YSbO4 (Cmc21) was studied in ML-r2SCAN, where its high-frequency relative permittivity equals 3.91.
Within ML-r2SCAN with HSE06 band edges, Mo on P's site in Li2P4O11 (C2/m) (remark: further charges may be stable) is found to have a charge-state transition level (+1/0) referenced to the VBM of 3.33 eV.
Within ML-HSE06 + spin-orbit coupling, the junction between In0.5Al0.1875Ga0.3125As and In0.8125Ga0.1875As, pseudomorphic on GaAs(001) (remark: this method failed a lab check) is found to have a valence band offset E_v(In0.5Al0.1875Ga0.3125As) − E_v(In0.8125Ga0.1875As) of -0.21 eV.
Within an ML model of a dielectric-dependent hybrid + spin-orbit coupling, the junction between SrHfO3 and KTaO3, pseudomorphic on K0.5Na0.5NbO3(001) (remark: this method failed a lab check) is found to have a valence band offset E_v(SrHfO3) − E_v(KTaO3) of -0.11 eV.
Within ML-r2SCAN, AgHgVO4 (Pnma) is found to have a G of 16.7 GPa.
Within ML-r2SCAN with HSE06 band edges, NbPt2 on GaSb(110) (remark: this method failed a lab check) is found to have a Schottky barrier to the conduction band of 0.36 eV.
Within ML-r2SCAN, the (100) surface of SrAu (Pm-3m) is found to have a specific surface energy of 0.76 J/m².
Within ML-r2SCAN+rVV10 with HSE06 band edges, a film of 1T'-MoTe2(001) on Lu2Si2O7(110) (remark: this method failed a lab check) is found to have a Schottky barrier to the conduction band of 3.52 eV.
Within ML-r2SCAN+rVV10, ordered CsK0.5Na0.5Te (P-1) is found to have a hole mass of 3.8 mₑ.
Within ML-r2SCAN, La5Sc (R32) is found to have a resistivity ρ at 300 K of 124 micro-ohm cm.
Hf3Sc2Ga2Si4B3 (P21/c) was studied in ML-r2SCAN, where its predicted VBM–CBM gap equals 0.00 eV.
Within ML-r2SCAN, NaHoTi2O6 (I4/mmm) is found to have a hole mass of 1.91 mₑ.
Within ML-r2SCAN, a (221)-oriented Co7OsPt24 surface (Pm-3m) is found to have a specific surface energy of 2.02 J/m².
Within ML-r2SCAN, Li2LaNpO6 (R-3) is found to have a G of 38.4 GPa.
Within ML-r2SCAN, La3Ce9Al3Ru7 (P2/m) is found to have a formation enthalpy of -0.43 eV/atom.
Within ML-r2SCAN+rVV10, CuGaS2(101) with a Ca2Ge(011) overlayer (remark: this method failed a lab check) is found to have an ideal work of separation of 1.62 J/m².